Predictions of a model fitted to DFT for real and hypothetical materials (not calculations).

## a-Hf-In-Al-Sn-O (cation ratio Hf:In:Al:Sn = 36:26:21:17)
ML-r2SCAN+rVV10 results
remark: a learned potential made the glass
formation energy: -2.78 eV/atom

## a-Si34.9Ba7.2O19.7N38.2
ML-r2SCAN+rVV10 results
remark: a learned potential made the glass
formation energy: -1.75 eV/atom

## amorphous Se83H17 at 1.898 g/cm³
ML-r2SCAN+rVV10 results
remark: a learned potential made the glass
formation energy: 0.10 eV/atom

## a-Si-B-Sr-O (cation ratio Si:B:Sr = 74:14:12)
ML-r2SCAN+rVV10 results
remark: a learned potential made the glass
formation energy: -2.96 eV/atom

## a-Zr36.3O45.9N17.8
ML-r2SCAN+rVV10 results
remark: a learned potential made the glass
formation energy: -3.06 eV/atom

## amorphous tin-tellurium (36 at.% Sn and 64 at.% Te)
ML-r2SCAN+rVV10 results
remark: a learned potential made the glass
formation energy: -0.06 eV/atom

## amorphous Ge18Ga5S56Na21
ML-r2SCAN+rVV10 results
remark: a learned potential made the glass
formation energy: -0.56 eV/atom

## amorphous Ca41Si39Cu20
ML-DFT (r2SCAN) results
remark: a learned potential made the glass
formation energy: -0.26 eV/atom

## amorphous H34Si17Ni41Ti8 at 1.959 g/cm³
ML-r2SCAN+rVV10 results
remark: a learned potential made the glass
formation energy: -0.17 eV/atom

## amorphous W51Ti49 oxide
ML-r2SCAN+rVV10 results
remark: a learned potential made the glass
formation energy: -2.67 eV/atom

## a-P-Mg-Ba-Zn-O (cation ratio P:Mg:Ba:Zn = 43:39:13:5)
ML-r2SCAN+rVV10 results
remark: a learned potential made the glass
formation energy: -2.82 eV/atom

## cobalt-zirconium-chromium metallic glass (63 at.% Co, 26 at.% Zr and 11 at.% Cr)
ML-DFT (r2SCAN) results
remark: a learned potential made the glass
formation energy: 0.03 eV/atom

## amorphous gallium-germanium-antimony-tellurium (4 at.% Ga, 9 at.% Ge, 24 at.% Sb and 63 at.% Te)
ML-r2SCAN+rVV10 results
remark: a learned potential made the glass
formation energy: 0.00 eV/atom

## amorphous nickel-indium-oxygen-hydrogen (68 at.% Ni, 5 at.% In, 8 at.% O and 19 at.% H, mass density 3.455 g cm⁻³)
ML-r2SCAN+rVV10 results
remark: a learned potential made the glass
formation energy: 0.26 eV/atom

## amorphous Al/Nb-doped Ta2O5 (11 cation % Al and 3 cation % Nb)
ML-r2SCAN+rVV10 results
remark: a learned potential made the glass
formation energy: -3.03 eV/atom

## amorphous Zn75W16Y9 oxide
ML-r2SCAN+rVV10 results
remark: a learned potential made the glass
formation energy: -1.97 eV/atom